Estimates for ideal, clean interfaces

## P63/mcm Hf5Ge3(10-10) on Fm-3m Rh(110)
ML-r2SCAN+rVV10 results
work per unit area to separate the interface into two free surfaces: 5.53 J m⁻²

## P63/mcm Sc5Si3(10-10)/I4/mmm Y2BiO2(103)
ML-r2SCAN+rVV10 results
work per unit area to separate the interface into two free surfaces: 2.07 J m⁻²

## P21/m Ir4Si5(001)/I-42m Zr3GeO8(101)
ML-r2SCAN+rVV10 results
remark: this method failed a lab check: work of separation
work per unit area to separate the interface into two free surfaces: 2.24 J m⁻²

## Cc Cu2SiS3(010)/F-43m BN(110)
ML-r2SCAN+rVV10 results
work per unit area to separate the interface into two free surfaces: 1.04 J m⁻²

## R-3m RbSmO2(10-14)/I41/a BaWO4(112)
ML-r2SCAN+rVV10 results
work per unit area to separate the interface into two free surfaces: 0.79 J m⁻²

## Pm-3n V3Ge(110)/P63/mmc Mg(0001)
ML-r2SCAN+rVV10 results
work per unit area to separate the interface into two free surfaces: 2.33 J m⁻²

## P63mc AlN(0001)A/P63mc ZnO(10-10)
ML-r2SCAN+rVV10 results
work per unit area to separate the interface into two free surfaces: 3.02 J m⁻²

## Li(110) in contact with TiO2(100) (rutile structure)
ML-r2SCAN+rVV10 results
remark: this method failed a lab check: a work of adhesion's change between two substrates
reversible work per unit area to separate the interface into two free surfaces: 1.81 J m⁻²

## I-42m Cu2CdGeTe4(001) on P4/nmm ThOSe(001)
ML-r2SCAN+rVV10 results
work per unit area to separate the interface into two free surfaces: 0.31 J m⁻²

## P6222 NbSi2(0001)/P-6m2 MoP(10-11)
ML-r2SCAN+rVV10 results
work per unit area to separate the interface into two free surfaces: 4.2 J m⁻²

## P63/mmc PtSn(10-10)/Fm-3m Na2Se(111)
ML-r2SCAN+rVV10 results
remark: this method failed a lab check: work of separation
work per unit area to separate the interface into two free surfaces: 0.68 J m⁻²

## P6/mmm YCu5(10-10)/Pnnm CuSe2(010)
ML-r2SCAN+rVV10 results
work per unit area to separate the interface into two free surfaces: 2.94 J m⁻²

## I4/m Nb4N5(100)/Im-3m V(110)
ML-r2SCAN+rVV10 results
work per unit area to separate the interface into two free surfaces: 4.35 J m⁻²

## R-3 Mo3Te4(10-11)/Fm-3m ScB12(110)
ML-r2SCAN+rVV10 results
work per unit area to separate the interface into two free surfaces: 1.35 J m⁻²

## R-3m SrSn2As2(0001)/Fd-3m Bi2Ir2O7(110)
ML-r2SCAN+rVV10 results
work per unit area to separate the interface into two free surfaces: 1.35 J m⁻²

## Pnma IrSi(101) on F-43m SiC(110)
ML-r2SCAN+rVV10 results
remark: this method failed a lab check: work of separation
work per unit area to separate the interface into two free surfaces: 3.42 J m⁻²

## P63/mmc Sr(0001)/Pm-3n Nb3Au(111)
ML-r2SCAN+rVV10 results
work per unit area to separate the interface into two free surfaces: 2.24 J m⁻²

## Pnma IrSi(101)/Fddd RuAl2(101)
ML-r2SCAN+rVV10 results
remark: this method failed a lab check: work of separation
work per unit area to separate the interface into two free surfaces: 3.7 J m⁻²

## Cmcm V2B3(010)/F-43m GaSb(110)
ML-r2SCAN+rVV10 results
remark: this method failed a lab check: work of separation
work per unit area to separate the interface into two free surfaces: 2.8 J m⁻²

## Fd-3m ZnCr2O4(100)/F-43m GaSb(100)
ML-r2SCAN+rVV10 results
work per unit area to separate the interface into two free surfaces: 1.59 J m⁻²

## Fm-3m Al(110) on F-43m TaRuSb(100)
ML-r2SCAN+rVV10 results
remark: this method failed a lab check: work of separation
work per unit area to separate the interface into two free surfaces: 2.51 J m⁻²

## Pnma LaLuO3(001) on R-3m KErS2(10-14)
ML-r2SCAN+rVV10 results
work per unit area to separate the interface into two free surfaces: 0.97 J m⁻²

## P4/mmm FePt(101)/R-3m CuGaO2(11-20)
ML-r2SCAN+rVV10 results
remark: this method failed a lab check: work of separation
work per unit area to separate the interface into two free surfaces: 1.5 J m⁻²

## Fm-3m Ag(100)/Pm-3m LaSn3(100)
ML-r2SCAN+rVV10 results
work per unit area to separate the interface into two free surfaces: 1.61 J m⁻²